Surrogate-model predictions

ML-predicted HSE06 run on zinc-blende InP (F-43m), Al occupying one In site directly beside Co at an interstitial site (remark: shallow levels aren't counted) finished: ε(+2/+1) − E_V = 0.29 eV
estimated HSE06 run on crystalline InGaZnO4, with Ga and Zn ordered in rows, W on the In site paired with a W_In substitution (remark: shallow levels aren't counted) finished: ε(+6/+4) − E_V = 1.48 eV
estimated HSE06 run on rhombohedral perovskite LaAlO3, As-on-La substitution adjacent to a single Nb atom replacing La (remark: shallow levels aren't counted) finished: position of the +2/+1 level above the VBM = 3.14 eV
ML-estimated HSE06 run on α-quartz GeO2 (P3121), interstitial Ge atom and the Fe interstitial on neighbouring sites (remark: shallow levels aren't counted) finished: transition level above valence band (+4/+3) = 1.08 eV
ML-estimated HSE06 run on silicon, vacant Si site directly beside one Ag atom in place of a host Si atom (remark: shallow levels aren't counted) finished: transition level above valence band (+1/0) = 0.14 eV
estimated HSE06 run on monoclinic ZrO2 (P21/c), one Nb atom in place of a host Zr atom directly beside substitutional Mo on the Zr site (remark: shallow levels aren't counted) finished: position of the +2/+1 level above the VBM = 3.09 eV
surrogate HSE06 run on bulk 2H-MoS2, complex of the Sr-on-Mo substitution and Al on the Mo sublattice at nearest-neighbour separation (remark: shallow levels aren't counted) finished: location of ε(0/-1) above the valence band edge = 0.13 eV
surrogate HSE06 run on zinc-blende ZnSe, nearest-neighbor pair of interstitial K and Zr in place of one Zn atom (remark: shallow levels aren't counted) finished: ε(+3/+2) − E_V = 1.43 eV
ML-predicted HSE06 run on c-In2O3, complex of the O interstitial and Be at a site normally held by In at nearest-neighbour separation (remark: shallow levels aren't counted) finished: transition level for 0/-1 relative to the VBM = 1.77 eV
ML-estimated HSE06 run on monoclinic Ga2O3, C_O-Mo_Ga pair (remark: shallow levels aren't counted) finished: transition level for +5/+4 relative to the VBM = 1.59 eV
surrogate HSE06 run on zinc-blende ZnS (F-43m), Ti on the Zn site paired with a Mn interstitial (remark: shallow levels aren't counted) finished: ε(+3/+2) referenced to the valence band edge = 0.69 eV
estimated HSE06 run on wurtzite AlN, Li atom at an interstitial site beside Si on the Al site (remark: shallow levels aren't counted) finished: (+2/0) level measured from the valence band maximum = 4.53 eV
surrogate HSE06 run on polar orthorhombic HfO2, first-neighbour pair formed by a vacancy left by a missing O atom and N substituting for O (remark: shallow levels aren't counted) finished: -1/-3 charge-state transition energy above the VBM = 5.55 eV
ML-HSE06 run on diamond, complex of bismuth substituting for carbon and titanium on the carbon site (remark: shallow levels aren't counted) finished: location of ε(-1/-2) above the valence band edge = 5.1 eV
ML-estimated HSE06 run on α-quartz SiO2, single Na interstitial adjacent to a vacancy left by a missing Si atom (remark: shallow levels aren't counted) finished: position of the +1/0 level above the VBM = 2.14 eV
ML-predicted HSE06 run on zinc-blende BAs, Na at a B site beside substitutional C on the B sublattice (remark: shallow levels aren't counted) finished: transition level above valence band (+1/0) = 0.34 eV